Values estimated by a neural network for known or invented materials

## orthorhombic Ti4CaO9 (Pmmn)
ML-HSE06 results
predicted Eg: 4.52 eV

## triclinic B13H7Br3O2 (P-1)
ML-HSE06 results
predicted Eg: 3.83 eV

## monoclinic IrCr2Se4 (C2/m)
ML-HSE06 results
predicted Eg: 0.03 eV

## cubic Na2Ba6NF (Fm-3m)
ML-HSE06 results
predicted Eg: 0.00 eV

## orthorhombic Mg2O3H3Cl (Pnma)
ML-HSE06 results
predicted Eg: 6.64 eV

## tetragonal PtPdRh2 (P4mm)
ML-HSE06 results
predicted Eg: 0.00 eV

## tetragonal CaSr15Ge16O48 (I-42m)
ML-HSE06 results
predicted Eg: 2.76 eV

## monoclinic ZrScLaSrO6 (Pc)
ML-HSE06 results
predicted Eg: 5.74 eV

## tetragonal SnGe5Si4 (I-4)
ML-HSE06 results
predicted Eg: 1.09 eV

## monoclinic MnAsO4 (C2/m)
ML-HSE06 results
predicted Eg: 3.02 eV

## monoclinic Bi3Ca6As (P21/c)
ML-HSE06 results
predicted Eg: 1.09 eV

## monoclinic Bi2Sr6AsP (P21/c)
ML-HSE06 results
predicted Eg: 1.14 eV

## orthorhombic MgCaSrTe3 (Cmcm)
ML-HSE06 results
predicted Eg: 2.36 eV

## triclinic RhPb2CsBr8 (P-1)
ML-HSE06 results
predicted Eg: 2.35 eV

## cubic CdSi4Ge3I2Br2 (P23)
ML-DD-RSH-CAM with spin-orbit coupling results
predicted Eg: 1.88 eV

## orthorhombic NiMg14BaO16 (Pmmm)
ML-HSE06 results
predicted Eg: 4.30 eV